Estimates, from a fitted model

For each compound: ML-estimated highest phonon frequency [meV]; ML-estimated total thermal conductivity [W/m·K]
RbFeSb is 31.8 3.22
Li8SN2 is 84.0 3.14
Cs4MoBr (space group P-1) is 20.5 0.68
TaAg3S4 (space group P-43m, cubic) is 49.5 1.12
Mg2As0.23P1.77O7 is 152 3.78
Ca3Pb2O7 (space group Ccce) is 74.2 2.62
Na2RhC2 is 225 5.3
SrTe0.57Rh0.43O3 is 92.3 2.21
NdAl3(CrO3)4 is 97.1 4.65
In0.69Ga0.31As is 30.5 8.3
Sn3SeS4 is 38.4 1.46
SnN8O5 (space group P21/c, monoclinic) is 255 2.59
Mn3Sb6Ge2 is 28.1 4.68
Cr0.7Fe0.3PdO2 is 87.4 46.7
Sr0.9Gd0.1F2.15 is 47.0 3.00
TaCl2S is 60.7 3.76